Machine-learning estimates, not calculations

Formula & Symmetry & Case & Theory & Remark & Result \\
\hline
m-ZrO2 & - & Na substituting for Zr as a nearest neighbour of the Na_i defect & ML-estimated HSE06 & shallow levels aren't counted & transition level for 0/-2 relative to the VBM 1.41 eV \\
β-Ga2O3 & - & complex of an extra, interstitial Cr atom and a H interstitial & ML-estimated HSE06 & shallow levels aren't counted & +2/+1 thermodynamic level (from VBM) 3.18 eV \\
silicon & - & Ga substituting for Si as a nearest neighbour of the Ti-on-Si substitution & surrogate HSE06 & shallow levels aren't counted & 0/-1 thermodynamic level (from VBM) 0.32 eV \\
HfZrO4 & Pc & W substituting for Hf and an interstitial Fe atom side by side, an ordered alloy & ML-estimated HSE06 & shallow levels aren't counted & ε(-2/-3) − E_V 4.93 eV \\
hafnon (HfSiO4) & - & Te_O substitution next to W on the Hf site & estimated HSE06 & shallow levels aren't counted & location of ε(+4/+2) above the valence band edge 0.91 eV \\
zinc-blende ZnS & F-43m & nearest-neighbor pair of a F_S substitution and Al at a Zn site & ML-predicted HSE06 & shallow levels aren't counted & transition level above valence band (+2/0) 2.1 eV \\
zircon, ZrSiO4 & - & nearest-neighbour configuration of a single Cu interstitial and Mg at a site normally held by Zr & ML-predicted HSE06 & shallow levels aren't counted & 0/-1 ionization level above the VBM 3.31 eV \\
rutile SnO2 & - & complex of substitutional B on the Sn site and one Zn atom in place of a host Sn atom at nearest-neighbour separation & surrogate HSE06 & shallow levels aren't counted & energy of the 0/-1 transition above the valence band top 1.14 eV \\
tetragonal SnO & - & one S atom in place of a host O atom immediately neighbouring Ba occupying one Sn site & surrogate HSE06 & shallow levels aren't counted & transition level above valence band (+1/0) 0.19 eV \\
SiGe, ordered as zinc blende (the real alloy is random) & - & 1NN complex of N at a site normally held by Si with a single Sc atom replacing Ge & ML-predicted HSE06 & shallow levels aren't counted & transition level above valence band (-1/-2) 1.05 eV \\
diamond (C) & - & N-on-C substitution with Mn substituting for C as its nearest neighbour & estimated HSE06 & shallow levels aren't counted & ε(+2/+1) referenced to the valence band edge 1.07 eV \\
bixbyite Y2O3 & - & Ga on Y's site next to interstitial H & ML-estimated HSE06 & shallow levels aren't counted & ε(-1/-3) referenced to the valence band edge 5.39 eV \\
bixbyite In2O3 & - & Ti atom occupying an In site next to interstitial Co & ML-predicted HSE06 & shallow levels aren't counted & +4/+3 charge-state transition energy above the VBM 0.55 eV \\
α-Al2O3 & - & nearest-neighbor pair of a Na_i interstitial and oxygen in place of one aluminum atom & surrogate HSE06 & shallow levels aren't counted & transition level above valence band (+2/+1) 2.54 eV \\
hexagonal La2O3 & P-3m1 & Zn_La-Mn_i complex & ML-HSE06 & shallow levels aren't counted & +6/+4 level relative to the VBM 0.56 eV \\
cubic GaAs & - & Ti in place of one Ga atom beside a Si_Ga substitution & ML-HSE06 & shallow levels aren't counted & location of ε(+2/+1) above the valence band edge 0.39 eV \\
wurtzite AlN & - & first-neighbour pair formed by Li at a site normally held by Al and a single O interstitial & ML-HSE06 & shallow levels aren't counted & 0/-1 thermodynamic level (from VBM) 1.5 eV \\
2H-WSe2 & P63/mmc & Re occupying one W site adjacent to Si substituting for Se & ML-HSE06 & shallow levels aren't counted & thermodynamic charge transition level (0/-1) from the valence band 0.7 eV \\
cubic BN & - & Ag_B-Na_B complex & surrogate HSE06 & shallow levels aren't counted & ε(-3/-4) above the valence band maximum 3.84 eV \\
wurtzite GaN & - & interstitial Be next to interstitial Be & estimated HSE06 & shallow levels aren't counted & ε(+4/+2) above the valence band maximum 2.53 eV \\
α-quartz SiO2 & P3221 & interstitial Fe atom paired with a single N atom replacing O at nearest-neighbour distance & ML-HSE06 & shallow levels aren't counted & +1/0 level relative to the VBM 3.72 eV \\
cubic BAs & F-43m & Fe interstitial beside a Si_B substitution & ML-HSE06 & shallow levels aren't counted & thermodynamic charge transition level (+1/0) from the valence band 1.81 eV \\
4H-SiC & - & C on Si's site next to Ga on C's site & ML-predicted HSE06 & shallow levels aren't counted & ε(+2/+1) − E_V 0.27 eV \\
InGaZnO4 & P2/m & iron interstitial beside germanium in place of one gallium atom, an ordered alloy & surrogate HSE06 & shallow levels aren't counted & location of ε(+2/+1) above the valence band edge 2.39 eV \\
polar orthorhombic HfO2 & Pca21 & Si_O-Sr_Hf pair & estimated HSE06 & shallow levels aren't counted & ε(-2/-3) − E_V 3.94 eV \\
CuAu-type InGaAs2 & - & Al substituting for In next to Nb in place of one Ga atom, an ordered alloy & ML-estimated HSE06 & shallow levels aren't counted & +2/0 ionization level above the VBM 0.32 eV \\
rutile GeO2 & - & C on the O site next to Sn at a Ge site & ML-estimated HSE06 & shallow levels aren't counted & +4/+2 level, VBM-referenced 1.41 eV \\
molybdenite (MoS2) & P63/mmc & As in place of one Mo atom next to a Sr atom occupying a Mo site & ML-HSE06 & shallow levels aren't counted & -2/-3 level, VBM-referenced 1.42 eV \\
rhombohedral LaAlO3 & R-3c & nearest-neighbour configuration of one Na atom in an interstitial position and substitutional W on the Al site & estimated HSE06 & shallow levels aren't counted & ε(0/-1) − E_V 5.25 eV \\
beta-Si3N4 & - & As_Si-C_N complex & ML-estimated HSE06 & shallow levels aren't counted & E(0/-2) − E_VBM 4.46 eV \\
zinc-blende GaP & - & Si on P's site next to Zn on Ga's site & ML-predicted HSE06 & shallow levels aren't counted & ε(-1/-2) referenced to the valence band edge 0.6 eV \\
wurtzite ZnO & - & single Ni interstitial and substitutional Zr on the Zn site side by side & estimated HSE06 & shallow levels aren't counted & position of the +2/+1 level above the VBM 2.42 eV \\